Neural-network predictions.

## BiRhSe in P213, F on Se's site
ML-r2SCAN with HSE06 band edges results
remark: further charges may be stable
transition level above valence band (+1/0): 0.7 eV

## La3CuSnSe7 (lanthanum copper tin selenide) in P6_3, Mg_Cu
ML-HSE results
remark: further charges may be stable
transition level above valence band (+1/0): 2.1 eV

## Ca2MgO3 (calcium magnesium oxide) in P-3m1, Cr_Mg
ML-HSE results
remark: further charges may be stable
transition level above valence band (+1/0): 3.2 eV

## monoclinic GeMgNa2STe3 in Cm, No. 8, substitutional Co impurity at the Na site
ML-HSE results
remark: further charges may be stable
transition level above valence band (+1/0): 0.7 eV

## CuBSeS in Cc, F on Se's site
ML-HSE results
remark: further charges may be stable
transition level above valence band (+1/0): 1.4 eV

## Mg2ZnS3 (magnesium zinc sulfide) in Cc, Zn_S
ML-r2SCAN with HSE06 band edges results
remark: further charges may be stable
transition level above valence band (+1/0): 2.5 eV

## BaBi2Ta2O9 (barium bismuth tantalum oxide) in Cmc2_1, V_Ta
ML-r2SCAN with HSE06 band edges results
remark: further charges may be stable
transition level above valence band (+1/0): 0.7 eV

## RbCdI3 in Pnma, In on Cd's site
ML-r2SCAN+rVV10 with HSE06 band edges results
remark: further charges may be stable
transition level above valence band (+1/0): 1.9 eV

## Ca4MgTi2N6 (calcium magnesium titanium nitride) in P2_12_12_1, Nb_Ti
ML-HSE results
remark: further charges may be stable
transition level above valence band (+1/0): 2.9 eV

## CsNdNb2O7 (cesium neodymium niobium oxide) in Pmc2_1, Nd_i
ML-HSE results
remark: further charges may be stable; 4f levels left out
transition level above valence band (+1/0): 3.8 eV

## Sc3InS6 (scandium indium sulfide) in R3, F_S
ML-HSE results
remark: further charges may be stable
transition level above valence band (+1/0): 2.4 eV

## K4SnO4 in P-1, Ba on K's site
ML-HSE results
remark: further charges may be stable
transition level above valence band (+1/0): 3.8 eV

## ZnGa2O4 in Fd-3m, Al on Zn's site
ML-r2SCAN with HSE06 band edges results
remark: further charges may be stable
transition level above valence band (+1/0): 4.4 eV

## Cd2PdO4 in Pbam, Br on O's site
ML-r2SCAN with HSE06 band edges results
remark: further charges may be stable
transition level above valence band (+1/0): 1.6 eV

## MgZrN2 (magnesium zirconium nitride) in I4_1/amd, Al_Zr
ML-DD-RSH-CAM results
remark: further charges may be stable
transition level above valence band (+1/0): 0.1 eV

## Pb2ZrTiO6 (lead zirconium titanium oxide) in R3m, Nb_Zr
ML-r2SCAN with HSE06 band edges results
remark: further charges may be stable
transition level above valence band (+1/0): 3.3 eV

## Li2FeCrO4 in Imma, Sr on Fe's site
ML-HSE results
remark: further charges may be stable
transition level above valence band (+1/0): 0.3 eV

## Hf3TiO8 (hafnium titanium oxide) in P1, Ti_i
ML-HSE results
remark: further charges may be stable
transition level above valence band (+1/0): 4.1 eV

## Sr2BiInSe5 (strontium bismuth indium selenide) in Cmc2_1, La_Sr
ML-r2SCAN+rVV10 with HSE06 band edges results
remark: further charges may be stable
transition level above valence band (+1/0): 1.8 eV

## WSeO in P-6m2, F_Se
ML-DD-RSH-CAM results
remark: further charges may be stable
transition level above valence band (+1/0): 1.1 eV

## Si2(CN2)N2 in Cc, Si_i
ML-HSE results
remark: further charges may be stable
transition level above valence band (+1/0): 3.1 eV

## Zn7Cd25Te31S in P6_3mc, H_i
ML-HSE results
remark: further charges may be stable
transition level above valence band (+1/0): 1.1 eV

## In(NO3)3 in Cc, F on O's site
ML-HSE results
remark: further charges may be stable
transition level above valence band (+1/0): 1.8 eV

## Cs4Be3CuAsO8 in P2_1/c, Be_i
ML-r2SCAN with HSE06 band edges results
remark: further charges may be stable
transition level above valence band (+1/0): 2.1 eV

## HfTiO4 (hafnium titanium oxide) in I4_1/amd, Ti_Hf
ML-HSE results
remark: further charges may be stable
transition level above valence band (+1/0): 0.4 eV

## LuTaO4 in P2/c, Hf on Lu's site
ML-HSE results
remark: further charges may be stable
transition level above valence band (+1/0): 5.0 eV

## KNa2Sc2TiSe6 in C2/m, Ba_K
ML-r2SCAN+rVV10 with HSE06 band edges results
remark: further charges may be stable
transition level above valence band (+1/0): 1.6 eV

## Ba2VN3 (barium vanadium nitride) in Cmce, Pd_N
ML-r2SCAN with HSE06 band edges results
remark: further charges may be stable
transition level above valence band (+1/0): 1.2 eV

## Ca2ThSi8O20 in I422, Ta on Th's site
ML-HSE results
remark: further charges may be stable
transition level above valence band (+1/0): 3.7 eV

## CsTa3O6(SeO3)2 in P-3m1, F_O
ML-HSE results
remark: further charges may be stable
transition level above valence band (+1/0): 4.0 eV

## CdSiAsP in I2_12_12_1, V_Cd
ML-DD-RSH-CAM results
remark: further charges may be stable
transition level above valence band (+1/0): 0.2 eV

## Te in P3_121, F_Te
ML-HSE results
remark: further charges may be stable
transition level above valence band (+1/0): 0.2 eV